ML-hybrid DFT (HSE06) predicts that PbSn₃O₈ (P3₂21, no. 154) has an estimated band gap of 2.8 eV.
ML-hybrid DFT (HSE06) predicts that Mg₃Zn₈Al₆Ge₂N₁₆ (P-1, no. 2) has an estimated band gap of 3.0 eV.
ML-hybrid DFT (HSE06) predicts that Mg₃Co₅Cu₂Si (Fmmm, no. 69) has an estimated band gap of 0.0 eV.
ML-hybrid DFT (HSE06) predicts that YHfBi4SbO12 (P-1) has an estimated band gap of 3.9 eV.
ML-GW (G0W0@r²SCAN) gives Na3LiSi4Pb2O12 (P21) an estimated band gap of 6.1 eV.
ML-hybrid DFT (HSE06) gives Be₄Si₂HgTe₂Se₄ (P1, no. 1) an estimated band gap of 1.9 eV.
ML-hybrid DFT (HSE06) predicts that Zn₃In₃AsIr₆Se₁₅ (R3m, no. 160) has an estimated band gap of 1.1 eV.
ML-hybrid DFT (HSE06) predicts that Ga2SiS5 (C2221) has an estimated band gap of 3.1 eV.
ML-hybrid DFT (HSE06) predicts that AgMg(SO₄)₂ (P-1, no. 2) has an estimated band gap of 1.9 eV.
ML-hybrid DFT (HSE06) gives Sn₂Se₃O (Pmmn, no. 59) an estimated band gap of 0.8 eV.
ML-hybrid DFT (HSE06) predicts that Co₄NiRh₂Au₂ (Pbcm, no. 57) has an estimated band gap of 0.0 eV.
ML-G0W0 with spin-orbit coupling predicts that Pr₂O₂(CN₂) (P-3m1, no. 164) (remark: 4f levels left out) has an estimated band gap of 5.7 eV.
ML-hybrid DFT (HSE06) gives BaGe₂O₅ (Cmce, no. 64) an estimated band gap of 3.9 eV.
ML-hybrid DFT (HSE06) predicts that Sn₁₅H₁₅ClN₄O₄ (P-1, no. 2) has an estimated band gap of 1.8 eV.
ML-hybrid DFT (HSE06) gives Ag2GeF8 (C2/m) an estimated band gap of 2.7 eV.
ML-DD-r²SCANH with spin-orbit coupling gives Ca₂AgRuO₆ (R3, no. 146) an estimated band gap of 0.7 eV.
ML-GW (G0W0@r²SCAN) gives Ca₄As₂Se (P-3, no. 147) an estimated band gap of 2.5 eV.
ML-GW (G0W0@r²SCAN) predicts that PbZrO₃ (Pm-3m, no. 221) has an estimated band gap of 3.7 eV.
ML-hybrid DFT (HSE06) predicts that Ca₃Mg₄Zn₂N₆ (C2/m, no. 12) has an estimated band gap of 2.6 eV.
ML-hybrid DFT (HSE06) predicts that MgGeF₆ (P312, no. 149) has an estimated band gap of 8.6 eV.
ML-hybrid DFT (HSE06) predicts that BaZn₂SnSe₄ (Pban, no. 50) has an estimated band gap of 2.2 eV.
ML-hybrid DFT (HSE06) predicts that NaCoTaO4 (P21/c) has an estimated band gap of 3.8 eV.
ML-hybrid DFT (HSE06) predicts that NaAc₂NbO₆ (P2₁/c, no. 14) has an estimated band gap of 5.2 eV.
ML-hybrid DFT (HSE06) gives GaFeO₄ (P-6, no. 174) an estimated band gap of 1.6 eV.
ML-hybrid DFT (HSE06) predicts that YLu₂ScO₆ (Ia-3, no. 206) has an estimated band gap of 5.6 eV.
ML-hybrid DFT (HSE06) predicts that Mg₂Si₃O₈ (P2₁/m, no. 11) has an estimated band gap of 6.7 eV.
ML-hybrid DFT (HSE06) predicts that Na₃Sr₃Bi₂Sb (P-62m, no. 189) has an estimated band gap of 1.2 eV.
ML-hybrid DFT (HSE06) predicts that Zr₁₅TcO₃₂ (P1, no. 1) has an estimated band gap of 3.7 eV.
ML-G0W0 with spin-orbit coupling predicts that B₁₅AsSe₁₆ (Cm, no. 8) has an estimated band gap of 2.1 eV.
ML-HSE06+D3 predicts that MgSeS (R3m, no. 160) has an estimated band gap of 1.6 eV.
ML-hybrid DFT (HSE06) gives Zn2TeSe (P-4m2) an estimated band gap of 2.0 eV.
ML-G0W0@HSE06 with spin-orbit coupling gives Ba₂Y₂O₅ (P2/m, no. 10) an estimated band gap of 4.9 eV.